{"compound": "aluminum sulfide (AlS)", "space_group": "P213, cubic", "method": "ML-r2SCAN and r2SCAN+rVV10", "refractive index anisotropy (Δn)": 0.022}
{"compound": "PtAl2", "space_group": "Pa-3", "system": "interstitial H", "method": "ML-r2SCAN with HSE06 band edges", "remark": "further charges may be stable", "trap depth E_c − E_t (0/+1) [eV]": 0.41}
{"compound": "Ba2Se", "space_group": "R-3m", "method": "ML-r2SCAN+rVV10", "F_vib including zero-point energy at 100 K [meV per atom]": 3.1}
{"compound": "Ga5OP3Se2", "space_group": "Pmm2, orthorhombic", "system": "temperature: 300 K", "method": "ML-r2SCAN", "phonon thermal conductivity parallel to c [W/m·K]": 11.7}